Surrogate-model predictions

[ML-predicted r2SCAN+rVV10] film of trigonal Zr5Te6(10-11) on cubic NdSe(100): work of separation W_sep = 0.68 J/m²
[ML-predicted r2SCAN+rVV10] film of tetragonal MnPd(110) on orthorhombic Mo2C(010): work of separation W_sep = 3.51 J/m²
[ML-predicted r2SCAN+rVV10] film of bcc Na(100) on tetragonal BaMoO4(001) (remark: this method failed a lab check: work of separation): work of separation W_sep = 0.4 J/m²
[ML-predicted r2SCAN+rVV10] film of cubic ScAl3(100) on cubic LaMg2(100): work of separation W_sep = 2.01 J/m²
[ML-predicted r2SCAN+rVV10] R-3m SrCN2(01-12) on Pnma Sb2Se3(101): work of separation W_sep = 0.33 J/m²
[ML-predicted r2SCAN+rVV10] film of cubic YZn(100) on cubic SnTe(110) (remark: this method failed a lab check: work of separation): work of separation W_sep = 2.13 J/m²
[ML-predicted r2SCAN+rVV10] film of orthorhombic Bi2O2S(021) on trigonal Te(10-10): work of separation W_sep = 0.3 J/m²
[ML-predicted r2SCAN+rVV10] film of C15 LuIr2(110) on fcc Cu(110): work of separation W_sep = 4.51 J/m²
[ML-predicted r2SCAN+rVV10] Fd-3m ZnGa2O4(100) on I-4 ZnGa2Te4(100): work of separation W_sep = 1.24 J/m²
[ML-predicted r2SCAN+rVV10] film of monoclinic Ni3Sn4(20-1) on fcc Pt(111): work of separation W_sep = 3.32 J/m²
[ML-predicted r2SCAN+rVV10] P6/mmm ThNi2(10-10) on F-43m NbFeSb(110) (remark: this method failed a lab check: work of separation): work of separation W_sep = 3.7 J/m²
[ML-predicted r2SCAN+rVV10] film of rhombohedral Ga3PO7(11-20) on cubic BaSe(100): work of separation W_sep = 1.67 J/m²
[ML-predicted r2SCAN+rVV10] Cmcm LaRh(010) on Pmn21 Cu2CdSiS4(010) (remark: this method failed a lab check: work of separation): work of separation W_sep = 1.32 J/m²
[ML-predicted r2SCAN+rVV10] film of orthorhombic Ag3Sn(001) on orthorhombic Ca2Si(100) (remark: this method failed a lab check: work of separation): work of separation W_sep = 1.37 J/m²
[ML-predicted r2SCAN+rVV10] film of trigonal TiSe2(0001) on tetragonal MoSi2(101): work of separation W_sep = 0.91 J/m²
[ML-predicted r2SCAN+rVV10] P63/mmc TiSe(10-10) on P-3m1 Co2AlSi2(0001): work of separation W_sep = 1.23 J/m²
[ML-predicted r2SCAN+rVV10] film of orthorhombic AlInN2(010) [wurtzite (10-10)] on SiC(110) (F-43m): work of separation W_sep = 2.41 J/m²
[ML-predicted r2SCAN+rVV10] film of cubic HfC(100) on rutile IrO2(100): work of separation W_sep = 2.56 J/m²
[ML-predicted r2SCAN+rVV10] R-3c Al6Ge5(10-11) on R-3m LiCoO2(0001): work of separation W_sep = 0.68 J/m²
[ML-predicted r2SCAN+rVV10] film of hexagonal NbN(10-12) on β-Mo2N(100): work of separation W_sep = 4.05 J/m²
[ML-predicted r2SCAN+rVV10] film of hexagonal VP(10-10) on hexagonal LaGa2(0001): work of separation W_sep = 2.26 J/m²
[ML-predicted r2SCAN+rVV10] film of Td-WTe2(001) on NiAs-type RhTe(10-10): work of separation W_sep = 0.32 J/m²
[ML-predicted r2SCAN+rVV10] film of rhombohedral KPrO2(10-14) on orthorhombic Bi2TeO6(010): work of separation W_sep = 1.54 J/m²
[ML-predicted r2SCAN+rVV10] film of hexagonal ZrNi3(0001) on cubic Li2S(111) (remark: this method failed a lab check: work of separation): work of separation W_sep = 0.89 J/m²